Throughout this document, values are a machine-learned model's estimates of what the named functional would produce, not calculations or measurements. Some random noise has been added.

The interstitial trapping energy (energy before capture minus energy after, neutral charge states throughout) obtained with ML-predicted HSE06 for a single Hf interstitial attached to the vacancy-centred Ge2V cluster in Si-I is 3.1 eV.
Density functional theory with ML-predicted HSE06 puts the interstitial binding energy (relative to the existing neutral cluster and a distant neutral interstitial, positive if bound) for one Mo atom in an interstitial position held at a cluster of four Al substituted next to a vacancy in diamond-cubic Ge (Fd$\bar{3}$m, no. 227) at 2.75 eV.
The short answer is that the ML-predicted HSE06 binding energy (neutral pair from neutral constituents, positive means attraction) for the Ta-Fe pair (Taᵢ–Feᵢ) in diamond-cubic germanium (Fd3̄m) is 1.8 eV.
For reference, the ML-predicted HSE06 total complex binding energy (summed formation energies of the neutral constituents minus that of the neutral cluster) for the vacancy-centred Sb2BeV cluster in diamond cubic Si (Fd-3m) is 5.0 eV.
In ML-predicted HSE06, the binding energy (positive if they attract) (between neutral defects) associated with the Li–H complex (Li$_\text{Si}$–H$_\text{Ge}$) in zincblende SiGe (F$\bar{4}$3m, ordered arrangement of the alloy atoms) is about 2.1 eV.
When the complex formed when one F atom in an interstitial position joins a cluster of three B substituted next to a vacancy in diamond cubic Si (remark: all defects neutral) is treated with ML-predicted HSE06, the stepwise interstitial binding energy is 3.1 eV.
At the ML-predicted HSE06 level, the incremental interstitial binding energy for Pd at an interstitial site bound to a vacancy decorated with two Be on adjacent substitutional sites in diamond-cubic Ge (Fd-3m) (remark: all defects neutral) is 3.4 eV.
If ML-predicted HSE06 is used for a N–Ta defect pair (N_Ge–Ta_Si) in zinc-blende SiGe (an ordered alloy), the resulting binding energy (positive if they attract) (between neutral defects) is about 3.0 eV.
Modelling the defect in Ge (germanium) made by adding a single Nb interstitial to the dopant-decorated vacancy MgV (remark: all defects neutral) with ML-predicted HSE06, one finds that the incremental interstitial binding energy is 2.4 eV.
Note that the ML-predicted HSE06 binding energy (positive if they attract) (between neutral defects) for the Fe_Si–Ag_i pair in zinc-blende SiGe (atomically ordered alloy) is about 1.6 eV.
Result for the barium-copper pair (Ba_Ge–Cu_i) in Ge, ML-predicted HSE06 level, pairing energy (neutral defects, isolated defects minus complex): about 2.3 eV.
